Output of a DFT surrogate for real and hypothetical materials

In7GaAs8 (F-43m), interstitial As
functional: ML-r²SCAN+rVV10 with HSE06 band edges
remark: further charges may be stable
(0/+) level relative to the valence band maximum: 0.39 eV

InNiSn5 (P4/mmm)
functional: ML-r²SCAN, from the Fermi surface
average plasma frequency: 6.35 eV

SrGa2O4 (Fd-3m), interstitial O
functional: ML-HSE06
remark: further charges may be stable
(0/+) level relative to the valence band maximum: 1.01 eV

CuRh4Hf3 (Pmmm, no. 47), neutral Hf vacancy (VHf), Hf-rich chemical potentials
functional: ML-r2SCAN
E_f: 3.15 eV

Zn7S10 (Pbam), neutral S vacancy, S-rich
functional: ML-r2SCAN
E_f: 0.80 eV

rock-salt NbN(100)/rhombohedral Bi2Te3(0001)
functional: ML-r²SCAN+rVV10 with HSE06 band edges
remark: this method failed a lab check
electron injection barrier: -0.98 eV

Pb(111) on Hf-ended SrHfO3(010) (orthorhombic perovskite structure)
functional: ML-r²SCAN+rVV10
remark: this method failed a lab check
work of separation W_sep: 0.59 J m⁻²

BTi4Ge2AsO16 (Pmma, no. 51)
functional: ML-r2SCAN
incompressibility: 239 GPa

SnBa4O6 (R-3c, no. 167), (11-20) surface
functional: ML-r2SCAN
surface formation energy: 0.68 J m⁻²

Ti3LaP4 (P63/mmc, no. 194)
functional: ML-r²SCAN, quasi-harmonic to first order
average linear CTE at 300 K (r2SCAN): 9.4 ppm/K

non-crystalline Mg0.89Al0.11O0.729N0.218
functional: ML-HSE06
remark: a learned potential made the glass
estimated band gap Eg including band-tail states: 3.09 eV

Y7Ag16AsO32 (P1)
functional: ML-r²SCAN+U
estimated E_gap: 0.32 eV

Ca3GeO5 (P4/ncc, no. 130)
functional: ML-r²SCAN+rVV10
G: 50 GPa

orthorhombic Ge2ON2(110)/cubic RbAu(110)
functional: ML-r²SCAN+rVV10 with HSE06 band edges
band offset VBM(Ge2ON2) − VBM(RbAu): -2.62 eV

amorphous SiO2/HfO2 interface modified by an oxide layer of 75 at.% Gd and 25 at.% Ca on a cation basis
functional: ML-r2SCAN
remark: a learned potential made the glass; this method failed a lab check; the HfO2 is largely crystalline
ΔVt: -0.592 V

Mn4As3 (Cm, no. 8), As–Mn antisite pair, charge: 0
functional: ML-r2SCAN
formation energy of a close antisite pair: 2.76 eV

ZnCdCu4Si2S8 (P-42m, no. 111)
functional: ML-r²SCAN+rVV10
incompressibility: 88 GPa

I4/mmm CaO2(001) on Pbam PbZrO3(001)
functional: ML-r²SCAN+rVV10 with HSE06 band edges
band offset VBM(CaO2) − VBM(PbZrO3): -0.68 eV

SnHfRh2 (P63/mmc, no. 194), neutral Rh vacancy (VRh), Rh-rich chemical potentials
functional: ML-r2SCAN
E_f: 1.50 eV

InAs (F-43m), Se on As's site
functional: ML-r²SCAN+rVV10 with HSE06 band edges
remark: further charges may be stable
(0/+) level relative to the valence band maximum: 0.41 eV

HfCa4Si2O10 (R-3c, no. 167), Si–Ca antisite pair, charge: 0
functional: ML-r2SCAN
formation energy of a close antisite pair: 4.60 eV

In3GdO6 (Ia-3, no. 206)
functional: ML-r2SCAN
remark: without LO-TO splitting
highest phonon wavenumber at q = 0 (without LO–TO splitting): 609 1/cm

K2MgH4 (Pnma)
functional: ML-r2SCAN
E_f: -0.31 eV atom⁻¹

non-crystalline (Ta2O5)0.342(GeO2)0.617(SiO2)0.04
functional: ML-r²SCAN with HSE06's shift
remark: a learned potential made the glass; this method failed a lab check
estimated Tauc bandgap Eg: 5.00 eV